Properties predicted by machine learning:

When interstitial In diffusion in ordered Ga0.5In0.5P (I-42d) (ion charge: 3, path: the easiest) is calculated with ML-HSE06 on a learned potential's paths, the activation energy for migration is 0.82 eV.
We ran ML-r2SCAN+rVV10 with HSE06 band edges on P-3m1 TiTe2(0001) on P2/c ScNbO4(110) (remark: this method failed a lab check) and found that its n-type Schottky barrier height is 2.23 eV.
When Cl on the O site (Cl(O)) in lanthanum sulphate (La2(SO4)3) (C2/c) (under the most favorable growth conditions for the defect) is calculated with ML-r2SCAN with HSE06 band edges (remark: further charges may be stable), the midgap formation energy is 1.85 eV.
When Hf2HgN(10-11) surface (P6_3/mmc) is calculated with ML-r2SCAN meta-GGA, the r2SCAN-calculated hydrogen adsorption energy ΔE_H is -1.23 eV.
When LaBS3 (P2_1/m) is calculated with ML-r2SCAN+rVV10, the bulk modulus K is 50.5 GPa.
We ran ML-r2SCAN+rVV10 on I-42d SiO2(100) on Pm-3m LuMg(110) (remark: this method failed a lab check) and found that its work of separation is 3.09 J m⁻².
We ran ML-r2SCAN meta-GGA on Pt3Mg(11-20) surface (P6_322) and found that its electron work function is 4.74 eV.
We ran ML-r2SCAN meta-GGA on the Ni3Tc–ZrO2 interface (remark: a learned potential made the glass) and found that its work of adhesion Wad for rigid separation is 2.00 J m⁻².
We ran ML-r2SCAN+rVV10 on ZrS2 monolayer/Zr3C2Cl2 and found that its work of adhesion W_adh for rigid separation is 0.31 J m⁻².
We ran ML-r2SCAN+rVV10 on a-Mg0.96Y0.04O0.53N0.33 (remark: a learned potential made the glass) and found that its per-atom formation energy is -1.88 eV per atom.
When the Au(111)/Bi2Ir2O7(111) interface is calculated with ML-r2SCAN+rVV10 (remark: this method failed a lab check), the work of separation is 1.52 J m⁻².
When Ta4Co2C(100) surface (Fd-3m) is calculated with ML-RPBE, the H adsorption energy (RPBE) is -0.87 eV.
When La3SiN4F (Pnma) is calculated with ML-r2SCANh, the εs is 29.0.
We ran ML-r2SCAN meta-GGA on amorphous Al86Cu14 oxide (remark: a learned potential made the glass) and found that its dielectric constant κ (static) is 9.1.
When Co(0001) on NaTaO3(001) (orthorhombic perovskite structure) is calculated with ML-r2SCAN+rVV10 (remark: this method failed a lab check), the work of separation is 1.19 J m⁻².
We ran ML-r2SCAN meta-GGA on a neutral vacant N site (Va(N)) in AlTi4N5 (P-1) (μ_N at the N-rich limit) and found that its ΔEf is 3.21 eV.